ML-r²SCAN+rVV10 gives Rb2SnI2Br4 (I4/m) a predicted energy band gap of 1.17 eV.
ML-r²SCAN and HSE06 gives K3NaIrSeO7 (Cmcm) an ε_inf of 3.25.
ML-r²SCAN gives Ca2Ti3Mn4O12 (P1) a modulus of rigidity of 61 GPa.
ML-r²SCAN predicts that Si3Ag on amorphous SiO2 (remark: a learned potential made the glass) has an unrelaxed work of separation of 0.68 J m-2.
ML-r²SCAN gives amorphous SiO2/HfO2 with an oxide layer of 75% Gd and 25% Be (remark: a learned potential made the glass; this method failed a lab check; the HfO2 is largely crystalline) a Vt shift of -0.352 V.
ML-DD-RSH-CAM with spin-orbit coupling predicts that MgZnS2 (P-4m2) has a predicted energy band gap of 4.69 eV.
ML-r²SCAN+rVV10 with HSE06 band edges predicts that rhombohedral RbLuSe2 (11-20) with a hcp Lu (0001) overlayer, coincidence cell 2 (remark: this method failed a lab check) has an Ec − EF at the interface of 0.28 eV.
ML-HSE06 with spin–orbit coupling gives the In0.125Ga0.875As/Zn0.875Cd0.125S0.625Te0.375 heterojunction, coherently strained to (110)-oriented GaAs (remark: this method failed a lab check) a valence band offset (first layer relative to the second layer) of 0.58 eV.
ML-HSE06 gives O vacancy in TlIO4 (P-1) (remark: further charges may be stable) a (+/0) CTL above the VBM of 1.07 eV.
ML-r²SCAN+rVV10 predicts that Bi2TiO4S (P4/mmm) has a K0 of 124 GPa.
ML-HSE06 predicts that Ra2GdB6O12 (Imm2) has a predicted energy band gap of 0.72 eV.
ML-r²SCAN+rVV10 with HSE06 band edges predicts that cubic AlAs (110) with a fluorite-type PtIn2 (111) overlayer (remark: this method failed a lab check) has an Ec − EF at the interface of 1.08 eV.